Estimated by a model fitted to DFT

The 1NN complex of Sb substituting for Ga with Ti substituting for Ga in wurtzite GaN was studied in ML-predicted HSE06, where its energy gain upon Sb_Ga(+2) + Ti_Ga(0) + e⁻ → Sb_Ga–Ti_Ga(+1) equals 0.19 eV.
Within ML-estimated HSE06, O at an interstitial site adjacent to P substituting for Hf in monoclinic HfO2 is found to have a binding energy (positive if they attract) (Fermi level at the conduction band's bottom) of -0.51 eV.